1. C49-TiSi2 on H-terminated diamond(110): ML-r²SCAN with HSE06 band edges (remark: this method failed a lab check) Schottky barrier Φ_n 4.89 eV
2. Ag2MgPt [P4/mmm, no. 123]: ML-DFT-r2SCAN plasma energy 6.23 eV